Surrogate-model predictions

When a complex of a single Ag atom replacing Al and Sn substituting for Al at nearest-neighbour separation in wurtzite AlN is calculated with estimated HSE06, the binding energy (positive if they attract) (Ag_Al(-1) + Sn_Al(+1) → Ag_Al–Sn_Al(0)) is 0.63 eV. When Be on Zn's site next to Ga on Zn's site in zinc-blende ZnS is calculated with estimated HSE06, the neutral-state association energy is 0.15 eV. We ran ML-predicted HSE06 on the first-neighbour pair formed by an empty O lattice site and a single Fe atom replacing Al in α-Al2O3 (remark: shallow levels aren't counted) and found that its (+3/+2) level measured from the valence band maximum is 0.15 eV. When the Sb_Ga-Si_Ga complex in β-Ga2O3 is calculated with estimated HSE06, the fixed-charge binding energy for Sb_Ga(0) + Si_Ga(+1) → Sb_Ga–Si_Ga(+1) is 0.13 eV.